Estimates for ideal, clean interfaces

Pm-3m FeRh(110) on Pm-3m ZrRu(110) was studied in surrogate r2SCAN+rVV10, where its work per unit area to separate the interface into two free surfaces equals 3.96 J/m².
a P-6m2 WC(10-11)/I-42m Zr3GeO8(101) junction was studied in surrogate r2SCAN+rVV10 (remark: this method failed a lab check: work of separation), where its work per unit area to separate the interface into two free surfaces equals 2.41 J/m².
a Pm-3m FeNi3(110)/P-3m1 SiTe2(0001) junction was studied in surrogate r2SCAN+rVV10, where its work per unit area to separate the interface into two free surfaces equals 2.4 J/m².
Pnma Ca2Ge(001) on I4/mmm SrO2(001) was studied in surrogate r2SCAN+rVV10, where its work per unit area to separate the interface into two free surfaces equals 1.45 J/m².
Within surrogate r2SCAN+rVV10, Im-3m K(100) on F-43m GaAs(110) (remark: this method failed a lab check: work of separation) is found to have a work per unit area to separate the interface into two free surfaces of 0.79 J/m².
Within surrogate r2SCAN+rVV10, a Pm-3m ZrIr3(100)/R-3m KDyS2(10-14) junction (remark: this method failed a lab check: work of separation) is found to have a work per unit area to separate the interface into two free surfaces of 1.81 J/m².
Within surrogate r2SCAN+rVV10, a P4/mmm CoPt(001)/Fm-3m Ca(100) junction is found to have a work per unit area to separate the interface into two free surfaces of 3.21 J/m².
a Pm-3m ZrRh3(110)/Pmc2_1 InGaN2(010) [wurtzite (10-10)] junction was studied in surrogate r2SCAN+rVV10 (remark: this method failed a lab check: work of separation), where its work per unit area to separate the interface into two free surfaces equals 3.28 J/m².